In(101) on VN(110) (rock salt structure); ML-r2SCAN+rVV10 (remark: this method failed a lab check); W_sep: 1.9 J m⁻²
orthorhombic CsK3Cl4 (Cmmm); ML-r2SCAN+rVV10; effective hole mass: 3 m0